Approximate values from a learned model for possibly hypothetical materials (not first-principles results).

Within ML-r2SCAN+rVV10, P6/mmm TaB2(10-11) on Fm-3m HfN(100) (remark: this method failed a lab check) is found to have a work of separation of 2.65 J/m².

the cubic Ar(100)/C15 NdMg2(111) interface was studied in ML-r2SCAN+rVV10 (remark: this method failed a lab check), where its work of separation equals 0.18 J/m².

P6222 TaGe2(10-10) on P4/mmm PdHg(111) was studied in ML-r2SCAN+rVV10 (remark: this method failed a lab check), where its work of separation equals 2.60 J/m².

Within ML-r2SCAN+rVV10, P63/mmc C(0001) on P-3m1 SiTe2(10-10) (remark: this method failed a lab check) is found to have a work of separation of 0.25 J/m².

Within ML-r2SCAN+rVV10, P63mc MoN(10-10) on Fddd SrN6(001) (remark: this method failed a lab check) is found to have a work of separation of 1.50 J/m².

Within ML-r2SCAN+rVV10, the monoclinic HfS3(001)/cubic CsBr(110) interface (remark: this method failed a lab check) is found to have a work of separation of 0.23 J/m².

Within ML-r2SCAN+rVV10, P-1 HfZrO4(001) [baddeleyite (001)] on C2/m Ga2O3(100), fit 2 (remark: this method failed a lab check) is found to have a work of separation of 1.63 J/m².

Fm-3m LaTe(100) on Pm-3m ZrIr3(111) was studied in ML-r2SCAN+rVV10 (remark: this method failed a lab check), where its work of separation equals 2.51 J/m².

R-3m RbSmSe2(11-20) on P4/nmm PbClF(001) was studied in ML-r2SCAN+rVV10 (remark: this method failed a lab check), where its work of separation equals 0.52 J/m².

the rhombohedral PdCoO2(0001)/olivine-type Ca2GeO4(010) interface was studied in ML-r2SCAN+rVV10 (remark: this method failed a lab check), where its work of separation equals 1.70 J/m².

Within ML-r2SCAN+rVV10, the orthorhombic Hf3AlN(001)/orthorhombic YBO3(100) interface (remark: this method failed a lab check) is found to have a work of separation of 1.70 J/m².

the rock-salt LiF(100)/cubic Rb2Te(110) interface was studied in ML-r2SCAN+rVV10 (remark: this method failed a lab check), where its work of separation equals 0.22 J/m².

Within ML-r2SCAN+rVV10, Fm-3m LaTe(100) on Fm-3m Mg2Sn(111) (remark: this method failed a lab check) is found to have a work of separation of 0.80 J/m².

I4/mcm TlInTe2(110) on P63/mmc Ru(0001) was studied in ML-r2SCAN+rVV10 (remark: this method failed a lab check), where its work of separation equals 1.62 J/m².

Within ML-r2SCAN+rVV10, P63/mmc Mg(0001) on Pnma Sn2S3(101) (remark: this method failed a lab check) is found to have a work of separation of 0.92 J/m².

Within ML-r2SCAN+rVV10, I-42d CuAlSe2(101) on I4/mmm Sr2TiO4(001) (remark: this method failed a lab check) is found to have a work of separation of 0.74 J/m².